Output of a DFT surrogate for known or invented materials (not first-principles results)

Task: estimate the ML-r²SCAN result for AuAsO2 [C2].
Answer: electronic permittivity by r2SCAN 5.0

Task: estimate the ML-HSE06 with spin–orbit coupling result for the In₀.₂₅Al₀.₁₈₇₅Ga₀.₅₆₂₅As/AlGaP (93.75% Al) heterojunction, strained to GaAs (001) (remark: this method failed a lab check).
Answer: electron barrier from the first layer into the second -0.3 eV

Q: What does ML-HSE06 give for SiPo₃O₈ [Ia3̄]?
A: The electronic permittivity is 4.9.

Task: estimate the ML-r²SCAN result for amorphous aluminum tungsten oxynitride (W/(Al+W) = 0.16, N/(N+O) = 0.72) (remark: a learned potential made the glass).
Answer: static dielectric constant 12

Q: What does ML-r2SCAN+rVV10 with HSE06 band edges give for a Ti₂AlC (0001) [P6₃/mmc] contact to La₂O₃ (0001) [P3̄m1] (remark: this method failed a lab check)?
A: The electron barrier is 0.7 eV.

Q: What does ML-r2SCAN with HSE06 band edges give for YIn3 on Ga2AsP(001) (remark: this method failed a lab check)?
A: The electron barrier is 0.8 eV.

Q: What does ML-r2SCAN+rVV10 give for Eu4P2O [C2] (remark: without LO-TO splitting)?
A: The highest zone-center phonon frequency is 374 cm-1.

Q: What does ML-r²SCAN give for a (001)-oriented surface of Rb₉Li₃CoSi₆Ge₇ [Pnma]?
A: The ionization energy is 1.9 eV.

Task: estimate the ML-r²SCAN result for the Si impurity in Co at T = 600 K.
Answer: free energy of segregation to grain boundaries -0.3 eV

Q: What does an ML model of a dielectric-dependent hybrid with spin–orbit coupling give for K0.5Ag0.5TaO3/YSc0.5Lu0.5O3 on NaNbO3(001) (remark: this method failed a lab check)?
A: The electron barrier from the first layer into the second is 3.3 eV.

Q: What does ML-r2SCAN+rVV10 with HSE06 band edges give for the AlN (112̄0)–Pd (001) interface?
A: The electron barrier is 3.5 eV.

Task: estimate the ML-r²SCAN result for Ba₃Nb on Al₂O₃, interfacial oxygen 4.5 nm⁻² (remark: a learned potential made the glass).
Answer: unrelaxed work of separation 2.3 J/m²

Q: What does ML-r2SCAN+rVV10 give for Cu(001) on ZrSi(210) (FeB structure) (remark: this method failed a lab check)?
A: The work of separation is 3.0 J/m².

Q: What does ML-r²SCAN give for a dilute Y dopant in A15 molybdenum?
A: The heat of solution from its element is 1.9 eV.

Task: estimate the ML-r2SCAN+rVV10 result for a (001)-oriented surface of AlCrO₄F [Pnna].
Answer: ionization energy 9.0 eV

Task: estimate the ML-r2SCAN on a learned potential's paths result for V_{Ti} migration in K₁₆Ti₁₅OsS₄₀ [P1] (ion charge: 1, path: the easiest).
Answer: migration barrier 1.3 eV

Task: estimate the ML-r2SCAN+rVV10 result for the AlInP₂ (112) [P4̄m2] [zincblende (110)]/Ca (111) [Fm3̄m] interface (remark: this method failed a lab check).
Answer: work of separation 1.8 J/m²

Task: estimate the ML-r2SCAN, quasi-harmonic to first order result for HfSnO₄ [Pmmm].
Answer: mean linear thermal expansion at 300 K by r2SCAN 3 10⁻⁶/K

Q: What does ML-r2SCAN+rVV10 give for Rb₂Hg₂Se₂S [C2/m]?
A: The mean electron effective mass is 0.27 m_e.

Task: estimate the ML-r²SCAN result for Zr₃CoGa [C2/m].
Answer: estimated band gap 0.0 eV

Q: What does ML-r²SCAN give for a dilute Ba dopant in iridium [Fm3̄m]?
A: The heat of solution from its element is 5.5 eV.

Task: estimate the ML-r2SCAN with HSE06 band edges result for a Na-site vacancy (V_{Na}) in sodium hexafluoroaluminate [Pna2₁] (in the growth limit that most favours this defect) (remark: further charges may be stable).
Answer: formation energy with Fermi level in mid gap -1.3 eV

Q: What does an ML model of the study of adsorption in HSE06+D4 (starting from r2SCAN's structures) give for the (10-10) surface of AlB2 [P6/mmm]?
A: The adsorption energy of Cl by HSE06+D4 is -1.9 eV.

Q: What does ML-r2SCAN+rVV10 give for MoTeSe [R3m] (remark: without LO-TO splitting)?
A: The highest zone-center phonon frequency is 331 cm-1.